{"compound": "Cu2FeO3", "space_group": "P-1, triclinic", "method": "ML-r²SCAN", "B_0 [GPa]": 129}
{"compound": "Ca4ZnNb3", "space_group": "Pmm2, orthorhombic", "method": "ML-r²SCAN", "B_0 [GPa]": 38.7}
{"compound": "In4Ge3Se", "space_group": "Pm-3m, cubic", "method": "ML-r²SCAN", "B_0 [GPa]": 56}
{"compound": "TeI3·6H2O", "space_group": "P2/c, monoclinic", "method": "ML-r2SCAN+rVV10", "B_0 [GPa]": 16.6}
{"compound": "CuMgPuS3O10", "space_group": "Pca2_1, orthorhombic", "method": "ML-r2SCAN+U+rVV10", "B_0 [GPa]": 63}
{"compound": "CrSnVO6", "space_group": "P42nm", "method": "ML-r2SCAN+U+rVV10", "B_0 [GPa]": 222}
{"compound": "Hf6Ti3Cr6Ge2B2", "space_group": "Pm", "method": "ML-r²SCAN", "B_0 [GPa]": 125}
{"compound": "Y6Ta2Ti12In15W", "space_group": "Cmmm, orthorhombic", "method": "ML-r²SCAN", "B_0 [GPa]": 91}